Approximate values from a learned model for real and hypothetical materials (not simulated directly)

According to ML-HSE06 hybrid DFT, a C_O center in LaTa3O9 in C2/m, monoclinic (remark: further charges may be stable) has a (1+/0) defect level above the top of the valence band of 3.06 eV.

At the ML-r2SCAN meta-GGA level, a neutral V_Se center in Li2Tl2SeS3 in C2, monoclinic (selenium-rich environment) shows a formation energy of 1.47 eV.

According to ML-r2SCAN meta-GGA, ZrV4Tc3 in Amm2, orthorhombic has a B_0 of 217 GPa.

At the ML-r2SCAN meta-GGA level, a neutral V_Cu center in Pd2Pt3Cu3 in C2/m, monoclinic (copper-rich environment) shows a formation energy of 1.21 eV.